Estimates from a network trained on simulations for known or invented materials.

Hf$_{3}$RhZn$_{2}$ (space group P4/mmm) | ML-r2SCAN | mean atomic volume: 17.4 Å³ per atom
InO$_{3}$Sb (space group P$\bar{3}$) | ML-vdW-DF3-opt2 | mean atomic volume: 16.6 Å³ per atom
Ba$_{2}$NiRhTe$_{6}$ (space group P$\bar{3}$1m) | ML-r2SCAN | mean atomic volume: 31.1 Å³ per atom
La5AgBe4 (space group P4mm) | ML-r2SCAN | mean atomic volume: 24.6 Å³ per atom